# Values estimated by a neural network for known or invented materials (not first-principles results)

ML-HSE06 with spin-orbit coupling where it matters, over all directions run on Gd(SH)S [P21/m] finished: effective mass of electrons = 1.23 m₀
ML-r2SCAN with HSE06 band edges run on LaPt5 deposited on AlGaN2(10-10) (remark: this method failed a lab check) finished: n-type Schottky barrier = 2.42 eV
an ML model of an optimally tuned hybrid with spin-orbit coupling run on Cs3PO3F2 [Fmm2] finished: predicted energy band gap = 8.51 eV
ML-r2SCAN run on Ti3AsN3 [P-31m, No. 162] finished: bulk modulus = 166 GPa